Surrogate-model predictions

We ran ML-r²SCAN+rVV10 on SnO2(100) [P4_2/mnm] covered by Hf2Si(001) [I4/mcm] (remark: this method failed a lab check: work of separation) and found that its interface separation energy is 4.63 J m⁻².
We ran ML-r²SCAN+rVV10 on Fm-3m BaO(100) on R-3m CaGa2As2(10-14) and found that its interface separation energy is 0.93 J m⁻².
We ran ML-r²SCAN+rVV10 on CuS(0001) [P6_3/mmc] covered by Mg(10-11) [P6_3/mmc] and found that its interface separation energy is 1.76 J m⁻².
When Ca3V2O8(201) [C2/m] covered by Cd(0001) [P6_3/mmc] is calculated with ML-r²SCAN+rVV10 (remark: this method failed a lab check: work of separation), the interface separation energy is 0.51 J m⁻².
When ZrSi(010) [Cmcm] covered by Ba2Nb5O9(001) [P4/mmm] is calculated with ML-r²SCAN+rVV10, the interface separation energy is 1.21 J m⁻².
When P63/mmc Mg(10-10) on R-3m AgScO2(01-12) is calculated with ML-r²SCAN+rVV10 (remark: this method failed a lab check: work of separation), the interface separation energy is 1.35 J m⁻².
We ran ML-r²SCAN+rVV10 on Fm-3m Au(100) on Pmmn Cu3Al(001) and found that its interface separation energy is 2.72 J m⁻².
When Pnma PdGe(101) on P63/mmc Zn(0001) is calculated with ML-r²SCAN+rVV10, the interface separation energy is 1.76 J m⁻².
When In(001) [I4/mmm] covered by YbHg(111) [Pm-3m] is calculated with ML-r²SCAN+rVV10, the interface separation energy is 1.68 J m⁻².
When AuSn4(010) [Ccce] covered by V3B4(110) [Immm] is calculated with ML-r²SCAN+rVV10, the interface separation energy is 1.95 J m⁻².
We ran ML-r²SCAN+rVV10 on Pnma SrSnO3(010) on Pnma CsPbBr3(010) and found that its interface separation energy is 1.08 J m⁻².
We ran ML-r²SCAN+rVV10 on CaNb2O6(010) [Pbcn] covered by AlP(110) [F-43m] and found that its interface separation energy is 1.36 J m⁻².